{"formula": "TiBa2PoO6", "sg": "Fm-3m, cubic", "xc": "ML-DFT (r2SCAN)", "vibrational free energy (200 K) [meV/atom]": 30.3}
{"formula": "SrMoO3", "sg": "Pnma", "xc": "ML-DFT (r2SCAN)", "vibrational free energy (200 K) [meV/atom]": 45.9}
{"formula": "SnMgAg2Se4", "sg": "I-4, tetragonal", "xc": "ML-DFT (r2SCAN)", "vibrational free energy (200 K) [meV/atom]": -12.1}
{"formula": "PbIr7O16", "sg": "Immm", "xc": "ML-DFT (r2SCAN)", "vibrational free energy (200 K) [meV/atom]": 64.1}